Values estimated by a neural network for known or invented materials (not calculations).

Compound & Space group & Functional & Birefringence at a wavelength of 589 nm \\
\hline
monoclinic BiYO$_{3}$ & C2, monoclinic & ML-r²SCAN shifted to the HSE06 gap & 0.046 \\
triclinic C$_{12}$H$_{19}$Cl$_{3}$O$_{3}$Ge$_{2}$ & P$\bar{1}$, triclinic & ML-r²SCAN+rVV10 shifted to the HSE06 gap & 0.118 \\
tetragonal Sr$_{4}$Ge$_{7}$Pt$_{3}$N$_{16}$ & P4/mmm, tetragonal & ML-r²SCAN shifted to the HSE06 gap & 0.129 \\
trigonal GdPdSbO$_{6}$ & P312, trigonal & ML-r²SCAN shifted to the HSE06 gap & 0.142 \\
monoclinic Cs$_{2}$Sc$_{2}$NpTe$_{6}$ & C2/m, monoclinic & ML-r²SCAN+rVV10 shifted to the HSE06 gap & 0.61 \\
K2TaAsN4 & P-3m1 & ML-r²SCAN shifted to the HSE06 gap & 0.36 \\
triclinic Na$_{2}$RbFe(CP)$_{6}$ & P$\bar{1}$, triclinic & ML-r²SCAN shifted to the HSE06 gap & 0.36 \\
monoclinic TiMnInAs$_{3}$O$_{11}$ & Cm, monoclinic & ML-r²SCAN+U shifted to the HSE06 gap & 0.086 \\
monoclinic TlZnAsO$_{4}$ & P2$_{1}$, monoclinic & ML-r²SCAN+rVV10 shifted to the HSE06 gap & 0.0240 \\
Mn16H2Br2F10N4 & P-1 & ML-r²SCAN+rVV10 shifted to the HSE06 gap & 0.250 \\
tetragonal Ba$_{3}$GeO$_{5}$ & I4/mmm, tetragonal & ML-r²SCAN shifted to the HSE06 gap & 0.0136 \\
AlH2I3 & Cmcm & ML-r²SCAN+rVV10 shifted to the HSE06 gap & 0.155 \\
PbCr2F12 & P-1 & ML-r²SCAN+U+rVV10 shifted to the HSE06 gap & 0.095 \\
trigonal KRbCeCl$_{6}$ & P$\bar{3}$1c, trigonal & ML-r²SCAN+rVV10 shifted to the HSE06 gap & 0.0213 \\
triclinic Rb$_{2}$AsSeS$_{6}$ & P$\bar{1}$, triclinic & ML-r²SCAN+rVV10 shifted to the HSE06 gap & 0.47 \\
trigonal Ac$_{3}$Al$_{2}$RhO$_{9}$ & P$\bar{3}$m1, trigonal & ML-r²SCAN shifted to the HSE06 gap & 0.0061 \\